Predictions of a model fitted to DFT

amorphous Al2O3–SiO2–B2O3 (33.3 mol% Al2O3, 61.1 mol% SiO2, 5.6 mol% B2O3) | ML-r2SCAN meta-GGA (remark: a learned potential made the glass) | εs: 5.51
amorphous SiO2–SrO–Y2O3 (74.1 mol% SiO2, 20.1 mol% SrO, 5.8 mol% Y2O3) | ML-r2SCAN meta-GGA (remark: a learned potential made the glass) | εs: 7.11
amorphous Nb2O5-ZnO (molar ratio 85.2:14.8) | ML-r2SCAN meta-GGA (remark: a learned potential made the glass) | εs: 23.8
amorphous Al65Si35 oxynitride with 54% N | ML-r2SCAN meta-GGA (remark: a learned potential made the glass) | εs: 9.0
amorphous HfO2-PbO-SiO2 (molar ratio 86:9:5) | ML-r2SCAN meta-GGA (remark: a learned potential made the glass) | εs: 18.7
amorphous CaO-Al2O3 (molar ratio 94.2:5.8) | ML-r2SCAN meta-GGA (remark: a learned potential made the glass) | εs: 13.2
amorphous HfO2–GeO2–WO3 (67 mol% HfO2, 19 mol% GeO2, 14 mol% WO3) | ML-r2SCAN meta-GGA (remark: a learned potential made the glass) | εs: 14.5
amorphous Ag80Zr13Si7 oxide | ML-r2SCAN meta-GGA (remark: a learned potential made the glass) | εs: 17.0
amorphous CaO–SiO2–Al2O3 (58.2 mol% CaO, 31.9 mol% SiO2, 9.9 mol% Al2O3) | ML-r2SCAN meta-GGA (remark: a learned potential made the glass) | εs: 9.8
amorphous HfO2-SiO2-ZrO2 (molar ratio 53:35:12) | ML-r2SCAN meta-GGA (remark: a learned potential made the glass) | εs: 12.4
amorphous Si62H19O11Pd8 (density 1.809 g/cm³) | ML-r2SCAN meta-GGA (remark: a learned potential made the glass) | εs: 10.3
amorphous Al2O3-Y2O3 (molar ratio 73:27) | ML-r2SCAN meta-GGA (remark: a learned potential made the glass) | εs: 11.2
amorphous Zr51Ta39La10 oxide | ML-r2SCAN meta-GGA (remark: a learned potential made the glass) | εs: 22.0
amorphous Sb88Ti12 oxide | ML-r2SCAN meta-GGA (remark: a learned potential made the glass) | εs: 16.1
amorphous Ti61Se39 | ML-r2SCAN meta-GGA (remark: a learned potential made the glass) | εs: 17.5
amorphous ZrO2–BaO–HfO2 (66 mol% ZrO2, 22 mol% BaO, 12 mol% HfO2) | ML-r2SCAN meta-GGA (remark: a learned potential made the glass) | εs: 19.8
amorphous HfO2–Al2O3–La2O3 (84.4 mol% HfO2, 9.8 mol% Al2O3, 5.8 mol% La2O3) | ML-r2SCAN meta-GGA (remark: a learned potential made the glass) | εs: 18.2
amorphous Se57Ge28Sn15 | ML-r2SCAN meta-GGA (remark: a learned potential made the glass) | εs: 21.3
amorphous HfO2–MgO (72 mol% HfO2, 28 mol% MgO) | ML-r2SCAN meta-GGA (remark: a learned potential made the glass) | εs: 17.5
amorphous Se73Ge22S5 | ML-r2SCAN meta-GGA (remark: a learned potential made the glass) | εs: 7.5
amorphous Si55Al45 oxynitride with 8% N | ML-r2SCAN meta-GGA (remark: a learned potential made the glass) | εs: 5.94
melt-quenched amorphous Al–Hf–Ca–O–N (22.3 at.% Al, 13.9 at.% Hf, 3.6 at.% Ca, 51.2 at.% O and 9 at.% N) | ML-r2SCAN meta-GGA (remark: a learned potential made the glass) | εs: 13.3
amorphous Zr64Zn20Nb16 oxide | ML-r2SCAN meta-GGA (remark: a learned potential made the glass) | εs: 23.1
amorphous Te0.6Si0.4O1.74N0.17 | ML-r2SCAN meta-GGA (remark: a learned potential made the glass) | εs: 12.6